1. Bi₂SCl₄ [Immm, #71]: ML-HSE06 estimated band gap 2.54 eV
2. Al₃CdSb₃Te [Pmm2, #25]: ML-HSE06 estimated band gap 1.66 eV
3. Pd₃ScCs₂Br₁₂ [R3̄m, #166]: ML-HSE06 estimated band gap 0.00 eV
4. SnCu₂O₃ [C222₁, #20]: ML-HSE06 estimated band gap 1.07 eV
5. Ca2VCl6 [C2/m]: ML-HSE06 estimated band gap 4.31 eV
6. ordered Ga₀.₂₅Al₀.₇₅N [P6₃mc, #186]: ML-HSE06 estimated band gap 5.02 eV
7. BaK₂As₄O₁₂ [I4̄, #82]: ML-HSE06 estimated band gap 5.55 eV
8. Sr4OPo3 [Pmmn]: ML-HSE06 estimated band gap 2.14 eV
9. Mg₃Ba₅As₃F₁₁ [Pbca, #61]: an ML model of an optimally tuned hybrid with spin-orbit coupling estimated band gap 2.41 eV
10. AlNiCa₃₀O₃₂ [P4/mmm, #123]: ML-HSE06 estimated band gap 2.68 eV
11. CuScSr₄RbS₆ [P2₁/m, #11]: ML-HSE06 estimated band gap 0.09 eV
12. Y₃InS₆ [Pc, #7]: ML-HSE06 estimated band gap 2.48 eV
13. InCrO3 [R3c]: ML-GW (G₀W₀@r2SCAN) estimated band gap 2.93 eV
14. Zn₃Se₃Te [Cm, #8]: ML-HSE06 estimated band gap 1.38 eV
15. ZnSbO3 [P21/c]: ML-HSE06 estimated band gap 2.92 eV
16. Ga₂Ru₂Y₂C [C2/m, #12]: ML-HSE06 estimated band gap 0.00 eV
17. Cu4Al4Te7P12Se4 [P1]: ML-GW (G₀W₀@r2SCAN) estimated band gap 1.23 eV
18. NiV2O6 [Pnma]: ML-HSE06 estimated band gap 3.39 eV
19. quadruple perovskite Mn₇LaO₁₂ [C2/m, #12]: ML-HSE06 estimated band gap 0.00 eV
20. C₁₆H₁₈N₄S₂ [P2₁/c, #14]: ML-HSE06 estimated band gap 3.73 eV
21. In₂CaSi₂F₁₂ [P4̄2₁m, #113]: ML-HSE06 estimated band gap 5.05 eV
22. Sr₂ScSbO₆ [Fm3̄m, #225]: ML-HSE06 estimated band gap 5.62 eV
23. Pb₂ScBaS₆ [Pmc2₁, #26]: ML-HSE06 estimated band gap 0.04 eV
24. TiCaSr₇B₆O₂₀ [Cm, #8]: ML-GW (G₀W₀@r2SCAN) estimated band gap 5.93 eV
25. Zr₃CN₂ [Immm, #71]: ML-HSE06 estimated band gap 0.00 eV
26. Pb₃HfBa₄Si₁₂O₃₆ [P312, #149]: ML-DD-r2SCANH with spin-orbit coupling estimated band gap 5.56 eV
27. indium metaphosphate (InP₃O₉) [P2₁, #4]: ML-DD-r2SCANH with spin-orbit coupling estimated band gap 9.30 eV
28. Sr5SnO6 [C2/m]: ML-HSE06 estimated band gap 3.39 eV
29. wurtz-stannite copper zinc silicon sulfide: ML-HSEsol estimated band gap 2.69 eV
30. InNa₃P₂ [P2₁/c, #14]: ML-HSE06 estimated band gap 1.50 eV
31. ordered Mg₀.₅Zn₀.₅Te [C2/m, #12]: ML-HSE06 estimated band gap 1.79 eV
32. MgK₂H₄ [I4/mmm, #139]: ML-HSE06 estimated band gap 4.51 eV